Al2 Au8 In1 in C2/m was studied in ML-r2SCAN meta-GGA, where its real permittivity ε′ at 633 nm equals -16.5. Within ML-r2SCAN meta-GGA, Al1 B1 Ga1 in I4mm is found to have a real permittivity ε′ at 633 nm of -19.9.